Calculated results with some random noise added

With approximate HSE06 hybrid DFT, we obtain for a defect pair of substitutional B on the Si site and substitutional B on the Si site in 3C-SiC (F-43m, cubic) an E_CBM - E(-/2-) of 0.8 eV. Calculations on a defect pair of substitutional Cl on the O site and substitutional Cl on the O site in alpha-Al2O3 with approximate HSE06 hybrid DFT (remark: at or just beyond a band edge in HSE06) yield an E_CBM - E(0/-) of 0.06 eV. With approximate HSE06 hybrid DFT, we obtain for a defect pair of H in an interstitial position and substitutional N on the P site in ZB InP an E_CBM - E(+/0) of 0.1 eV. Calculations on Mg on Ga's site in beta-Ga2O3 (C2/m) with approximate HSE06 hybrid DFT yield an E_CBM - E(0/-) of 2.69 eV.